Rough figures, taken from calculations and perturbed at random

[approximate HSE06] rutile SnO2 [P42/mnm], Al on Sn's site next to Al on Sn's site: complex binding energy (Al_Sn⁻¹ + Al_Sn⁰ ⇌ (Al_Sn-Al_Sn)⁻¹, positive if bound) = 0.54 eV
[approximate HSE06] cubic Y2O3 [Ia-3], interstitial H next to interstitial H: complex binding energy (Hᵢ⁻¹ + Hᵢ⁺¹ ⇌ (Hᵢ-Hᵢ)⁰, positive if bound) = 0.33 eV
[approximate HSE06] wurtzite AlN [P6₃mc, #186], S_N-Mg_Al complex: complex binding energy (neutral pair from neutral constituents, positive if bound) = 5.5 eV
[approximate HSE06] baddeleyite-type HfO₂, Oᵢ-Si_Hf complex (remark: some electrons of Si_Hf–O_i(-4) may be the host's own; Si_Hf–O_i(-4) may not be converged; some electrons of Si_Hf(-2) may be the host's own): complex binding energy (EF at the CBM, positive if bound) = 0.25 eV
[approximate HSE06] Hf1 O4 Zr1 [Pc, #7], Ta_Hf-Si_Hf complex, ordered alloy structure (remark: some electrons of Si_Hf–Ta_Hf(-4) may be the host's own; Si_Hf–Ta_Hf(-4) may not be converged; some electrons of Si_Hf(-2) may be the host's own): complex binding energy (Si_Hf⁻² + Ta_Hf⁻² ⇌ (Si_Hf-Ta_Hf)⁻⁴, positive if bound) = -0.26 eV
[approximate HSE06] rutile GeO₂ [P4₂/mnm, #136], Sb_Ge-Al_Ge complex: complex binding energy (Al_Ge⁻¹ + Sb_Ge⁺¹ ⇌ (Al_Ge-Sb_Ge)⁰, positive if bound) = -0.22 eV
[approximate HSE06] 4H-SiC [P63mc], Ga on Si's site next to O on C's site: complex binding energy (Ga_Si⁻¹ + O_C⁺¹ ⇌ (Ga_Si-O_C)⁰, positive if bound) = 0.49 eV
[approximate HSE06] 2H-WS₂, V_W-O_S complex: complex binding energy (O_S⁰ + V_W⁻¹ ⇌ (O_S-V_W)⁻¹, positive if bound) = 0.77 eV
[approximate HSE06] 2H-WSe2 [P63/mmc], N on Se's site next to interstitial H: complex binding energy (neutral pair from neutral constituents, positive if bound) = 3.13 eV
[approximate HSE06] zincblende ZnS [F4̄3m, #216], Cl_S-Cl_S complex (remark: the host may rearrange around Cl_S–Cl_S(0)): complex binding energy (neutral pair from neutral constituents, positive if bound) = 0.91 eV
[approximate HSE06] h-BN [P63/mmc], N on B's site next to O on N's site (remark: some electrons of N_B–O_N(-2) may be the host's own; the host may rearrange around N_B(-1)): complex binding energy (EF at the CBM, positive if bound) = 5.17 eV
[approximate HSE06] beta-Si₃N₄, Si_N-Ge_Si complex (remark: Ge_Si–Si_N can rearrange into a lower defect): complex binding energy (EF at midgap, positive if bound) = 1.27 eV